Task: estimate the ML-r2SCAN result for Ge(111) with a ZrGe₂ overlayer.
Answer: interface energy 0.99 J/m²

Task: estimate the ML-r2SCAN result for Rb/Mn site exchange in RbGdMnSe₃ (space group P-1, No. 2) (charge: 0).
Answer: energy to exchange two nearby atoms 2.35 eV

Task: estimate the ML-HSE06 result for a-Si₀.₈Sr₀.₁₇Y₀.₀₃O₁.₀₈N₀.₄₉ (remark: a learned potential made the glass).
Answer: estimated gap with tail states 4.42 eV

Q: What does ML-r2SCAN give for SrPdGa₂ (space group Cmcm, No. 63)?
A: The bulk modulus is 58 GPa.

Task: estimate the ML-r²SCAN+rVV10 with HSE06 band edges result for tetragonal Mo₅Ge₃(100) on a rhombohedral MgPdF₆(01-12) substrate (remark: this method failed a lab check).
Answer: electron barrier 0.84 eV

Q: What does ML-HSE06 + SOC give for the AlₓGa₁₋ₓN (x = 0.6875)/CdₓZn₁₋ₓO (x = 0.1875) heterojunction on GaN(0001) (remark: this method failed a lab check)?
A: The electron barrier from the first layer into the second is -1.58 eV.

Task: estimate the ML-HSE06 + SOC result for In0.375Al0.25Ga0.375As0.5Sb0.5/In0.4375Al0.25Ga0.3125As0.4375Sb0.5625 on GaSb(001) (remark: this method failed a lab check).
Answer: hole barrier from the first layer into the second -0.02 eV

Task: estimate the ML-HSE06 + SOC result for the ZnₓCd₁₋ₓSe (x = 0.375)/GaAs₁₋ₓSbₓ (x = 0.4375) heterojunction on InP(001) (remark: this method failed a lab check).
Answer: electron barrier from the first layer into the second 0.28 eV

Q: What does ML-r²SCAN with HSE06's shift give for a-Hf₀.₈₁Lu₀.₁₉O₀.₄₂N₀.₉₉ (remark: a learned potential made the glass; this method failed a lab check)?
A: The estimated Tauc gap is 2.93 eV.

Q: What does ML-HSE06 give for Ba₂Al₂Br (space group P6₃/mmc, No. 194)?
A: The estimated band gap is 0.00 eV.

Q: What does ML-r2SCAN give for Sr₂Pd₃In (space group R-3m, No. 166)?
A: The bulk modulus is 75 GPa.

Task: estimate the ML-r²SCAN+rVV10 result for FrLuAsH (space group P3m1).
Answer: estimated band gap 1.56 eV

Q: What does ML-r²SCAN+rVV10 give for monolayer WSe2 on Nb2CS2?
A: The unrelaxed work of separation is 0.36 J/m².

Task: estimate the ML-HSE06 result for the (2 0 -1) La₂HfO₅ surface (space group C2/c, No. 15) (from the bulk band edges).
Answer: ionization energy 6.69 eV

Task: estimate the ML-r2SCAN result for Ba₂CuCd (space group P6₃/mmc, No. 194).
Answer: shear modulus 4.46 GPa

Task: estimate the ML-HSE06 result for amorphous Sb71Mg29 oxynitride with 18% N (remark: a learned potential made the glass).
Answer: estimated gap with tail states 2.99 eV